Output of a DFT surrogate for known or invented materials.

ML-r2SCAN+rVV10 run on Sr3Te2Se (space group P-3m1), at 300 K finished: lattice component of thermal diffusivity = 5.6 mm²/s
ML-DFT-r2SCAN run on La4GeOSe6 (space group P21/c), at 300 K finished: lattice component of thermal diffusivity = 0.45 mm²/s
ML-DFT-r2SCAN run on Mg2ScCr3S8 (space group R-3m), at 300 K finished: lattice component of thermal diffusivity = 8.5 mm²/s
ML-DFT-r2SCAN run on K5RbPd3O16 (space group Cmcm), at 300 K finished: lattice component of thermal diffusivity = 0.46 mm²/s
ML-DFT-r2SCAN run on Mg2Ge5Rh2Au2O14 (space group P-1), at 300 K finished: lattice component of thermal diffusivity = 2.35 mm²/s
ML-DFT-r2SCAN run on BaCdIn4O8 (space group P3m1), at 300 K finished: lattice component of thermal diffusivity = 1.54 mm²/s
ML-r2SCAN+rVV10 run on stannite Cu2CdGeTe4, at 300 K finished: lattice component of thermal diffusivity = 3.62 mm²/s
ML-r2SCAN+U run on NiSb2O6 (space group P321), at 300 K finished: lattice component of thermal diffusivity = 7.1 mm²/s
ML-r2SCAN+U run on ScO(OH) (space group Pmn21), at 300 K finished: lattice component of thermal diffusivity = 5.2 mm²/s
ML-DFT-r2SCAN run on SrBiO2Cl (space group Cmcm), at 300 K finished: lattice component of thermal diffusivity = 1.85 mm²/s
ML-DFT-r2SCAN run on Cs2LiBiF6 (space group P1), at 300 K finished: lattice component of thermal diffusivity = 0.324 mm²/s
ML-DFT-r2SCAN run on KNaTiO3 (space group C2/c), at 300 K finished: lattice component of thermal diffusivity = 1.77 mm²/s
ML-DFT-r2SCAN run on TaPtAl (space group F-43m), at 300 K finished: lattice component of thermal diffusivity = 25.8 mm²/s
ML-DFT-r2SCAN run on K6CdP2Te (space group R-3m), at 300 K finished: lattice component of thermal diffusivity = 0.84 mm²/s
ML-DFT-r2SCAN run on BaMgSbF (space group P4/nmm), at 300 K finished: lattice component of thermal diffusivity = 2.68 mm²/s
ML-DFT-r2SCAN run on MnGe2SeS3 (space group P1), at 300 K finished: lattice component of thermal diffusivity = 1.62 mm²/s
ML-DFT-r2SCAN run on WTlIrO6 (space group P1), at 300 K finished: lattice component of thermal diffusivity = 1.24 mm²/s
ML-DFT-r2SCAN run on Ra2SrH6 (space group P-3m1), at 300 K finished: lattice component of thermal diffusivity = 2.95 mm²/s
ML-r2SCAN+rVV10 run on Bi2TeSe2 (space group R3m), at 300 K finished: lattice component of thermal diffusivity = 1.32 mm²/s
ML-r2SCAN+U run on ZnAlON (space group R3m), at 300 K finished: lattice component of thermal diffusivity = 17.7 mm²/s
ML-DFT-r2SCAN run on Ru2ZrSi (space group Fm-3m), at 300 K finished: lattice component of thermal diffusivity = 6.4 mm²/s
ML-r2SCAN+rVV10 run on CsK4CuSb2 (space group R-3m), at 300 K finished: lattice component of thermal diffusivity = 0.53 mm²/s
ML-r2SCAN+U run on Mn2RhSbO6 (space group P2_1/c), at 300 K finished: lattice component of thermal diffusivity = 1.36 mm²/s
ML-DFT-r2SCAN run on Sm4Nb3SbO16 (space group P-1), at 300 K finished: lattice component of thermal diffusivity = 1.08 mm²/s